Within ML-r2SCAN+rVV10, HgB2Si6S2 (P-43m) is found to have a bulk modulus of 92 GPa.
amorphous 62.1SiO₂-24.2La₂O₃-8.7TiO₂-5SrO (mol%) was studied in ML-r2SCAN (remark: a learned potential made the glass), where its estimated energy gap including band tails equals 3.8 eV.
cubic cadmium selenide (111)A on a tantalum monoboride (111) substrate was studied in ML-r2SCAN+rVV10 (remark: this method failed a lab check), where its interface separation energy equals 1.7 J m-2.
Within ML-HSE06, ordered Sn₀.₂₅Si₀.₇₅S (Pm) is found to have an ion-clamped dielectric constant of 9.
Zr2Pd3Pt3 (Pmmm) was studied in ML-r2SCAN, where its bulk modulus equals 215 GPa.
Ca₃PN(110) on cesium sulfide (101) was studied in ML-r2SCAN+rVV10 with HSE06 band edges, where its band offset VBM(Ca₃PN) − VBM(Cs₂S) equals 2.2 eV.
HfOs on top of InAlP₂(001) was studied in ML-r2SCAN with HSE06 band edges (remark: this method failed a lab check), where its n-type barrier height equals 1.0 eV.
Within ML-r2SCAN with HSE06 band edges, La₃In on top of AlGaN₂(0001) (remark: this method failed a lab check) is found to have an n-type barrier height of 0.9 eV.